Rough figures, taken from calculations and perturbed at random

## 2H-WSe2, Mo_W-V_Se complex
approximate HSE06 results
binding energy of the neutral pair: 0.12 eV

## wurtzite BeO, Si on interstitial sites carrying total charge 0
approximate r2SCAN results
remark: The test that the top is a first-order saddle didn't settle
long-range migration barrier (within the (0 0 1) plane): 0.11 eV

## rhombohedral perovskite LaAlO3, Ca on La's site next to a vacancy of Al
approximate HSE06 results
remark: the host may rearrange around Ca_La–v_Al(0)
transition level above valence band (0/-4): 1.09 eV

## 4H-SiC [P63mc], Ga at a Si site beside B on the C site
approximate HSE06 results
neutral binding energy: 1.06 eV

## zinc-blende InP, complex of Cd substituting for In and Mg at an In site
approximate HSE06 results
fixed-charge binding energy for Cd_In(-1) + Mg_In(-1) + h⁺ → Cd_In–Mg_In(-1): -0.39 eV

## fluorite-type NiSi2, Al_Ni + V_Ni complex
approximate r2SCAN results
remark: In r2SCAN the search met a form with two or more host atoms on other elements' sites, 3.2 eV under the path's top
rate-limiting migration barrier (in all three dimensions): 3.15 eV

## hafnon, HfSiO4, F_O-V_O complex
approximate HSE06 results
transition level above valence band (+1/-1): 5.35 eV

## TiO2 [P42/mnm], Al migration by the interstitial mechanism, rutile, charge +3
approximate HSE06 results
migration barrier (along [0 0 1]): 0.01 eV

## ZnTe, Cl_Te + V_Te complex with charge +1, zinc-blende
approximate r2SCAN results
migration enthalpy (in all three dimensions): 1.89 eV

## Mo [Im-3m], Zn_Mo + V_Mo complex, bcc
approximate r2SCAN results
diffusion barrier (in all three dimensions): 1.09 eV

## zinc-blende AlAs, +1 state of Au in interstitial configuration
approximate r2SCAN results
energy barrier for diffusion (excluding formation) (in all three dimensions): 0.26 eV

## romarchite (SnO), F on O's site next to a vacancy of Sn
approximate HSE06 results
binding energy (positive if they attract) (F_O(+1) + v_Sn(-2) → F_O–v_Sn(-1)): 1.24 eV